At the ML-DFT-r2SCAN level, HLaO₂₃SeSr₁₀Ti₆ (No. 2) shows a bulk modulus B of 121 GPa.